Machine-learning estimates, not calculations

4H-silicon carbide, Ge-S pair (Ge_Si–S_Si) | surrogate hybrid DFT (HSE06) (remark: shallow levels aren't counted) | double donor level (2+/+) above Ev: 1.93 eV
monoclinic hafnium oxide, C-Fe pair (C_O–Fe_i) | ML-hybrid DFT (HSE06) (remark: shallow levels aren't counted) | donor level (+/0) above Ev: 2.73 eV
α-quartz SiO2 (space group P3221), Re on Si's site next to interstitial F | estimated hybrid DFT (HSE06) | E_bind (Re_Si[-] + F_i[-] -> (Re_Si–F_i)[2-], energy released on pairing): -0.24 eV
wurtzite gallium nitride, P-Y pair (P_N–Y_Ga) | ML-estimated hybrid DFT (HSE06) (remark: shallow levels aren't counted) | transition level (5+/4+) below Ec: 3.16 eV
monoclinic zirconia (space group P2_1/c), Cd-La pair (Cd_Zr–La_Zr) | estimated hybrid DFT (HSE06) | E_bind (Fermi energy at mid-gap, energy released on pairing): -0.15 eV
zinc-blende indium phosphide (space group F-43m), Ga-Ta pair (Ga_P–Ta_In) | ML-estimated hybrid DFT (HSE06) | E_bind (Ga_P[-] + Ta_In[2+] -> (Ga_P–Ta_In)[+], energy released on pairing): 1.17 eV
HZO (HfZrO4) (space group Pc), Li-Sr pair (Li_Zr–Sr_Hf), ordered alloy structure | ML-predicted hybrid DFT (HSE06) | E_bind (Li_Zr[-] + Sr_Hf[2-] -> (Li_Zr–Sr_Hf)[3-], energy released on pairing): 0.7 eV